Estimates for ideal, clean interfaces

* cubic CuI (111)A covered by Ti6O (0001): ML-estimated r2SCAN+rVV10 (remark: this method failed a lab check: work of separation) work of separation 1.48 J/m²